Estimated by a model fitted to DFT

Task: estimate the surrogate r²SCAN+rVV10 result for a CuTe(001)/TaTe4(100) stack.
Answer: work of separation 0.25 J/m²